Surrogate-model predictions.

When Cu2CdSnTe3Se (P-4m2) is calculated with ML-r2SCAN+rVV10, the largest frequency gap in the phonon band structure is 7 cm-1.
When SrCr2O4 (Pnma) is calculated with ML-r²SCAN, the largest frequency gap in the phonon band structure is 15 cm-1.
When MnCo4SiB2 (P3m1) is calculated with ML-r²SCAN, the largest frequency gap in the phonon band structure is 67 cm-1.
We ran ML-r²SCAN on ordered Sr0.25Ca1.75NiO3 (P21) and found that its largest frequency gap in the phonon band structure is 5 cm-1.